Approximate values from a learned model (not simulated directly)

ML-DFT (PBEsol) run on Cu2Gd2Tl (Cmmm) finished: enthalpy of formation = -0.3 eV per atom
ML-r2SCAN meta-GGA run on ordered Y5Si0.25Ge0.75Ni2 (I4/mcm) finished: enthalpy of formation = -0.5 eV per atom
ML-r2SCAN meta-GGA run on Cu4RhV5 (P4/mmm) finished: enthalpy of formation = -0.1 eV per atom
ML-r2SCAN meta-GGA run on Hf3In3Na6S10 (P4/mmm) finished: enthalpy of formation = -1.4 eV per atom